Neural-network predictions for possibly hypothetical materials (not simulated directly)

Ge12H16ClN3O2S in P-1 by ML-r²SCAN+rVV10 shifted to the HSE06 gap => onset of direct absorption at 10 per μm 3.4 eV